About these data: all values are estimated by a machine-learned model of the named method and are neither calculated nor measured. Some random noise has been added.

We report the ML-r2SCAN bulk-to-interface transfer energy (dopant energy at the best interface site minus that in the semiconductor) for one Si atom in place of a host Ge atom at the interface that Ge (110) forms with Sc (hcp) (remark: an idealized interface) as 0.0 eV.
In ML-HSE06, the binding energy (positive if they attract) (between neutral defects) associated with $\mathrm{Zr_{i}}$–$\mathrm{S_{O}}$ in HfO$_{2}$ (Pca2$_{1}$, #29) is about 1.3 eV.
In this work, the E_bind (positive if bound) for neutral pair from neutral constituents for a vacancy of Si next to Cd on Si's site in diamond cubic Si (Fd-3m) at the ML-HSE06 level is about 2.7 eV.
For a system consisting of Sb$_{\mathrm{Mg}}$–Pd$_{\mathrm{i}}$ in magnesium oxide (MgO), the ML-HSE06 pair binding energy (isolated defects minus complex) for neutral defects is 2.47 eV.
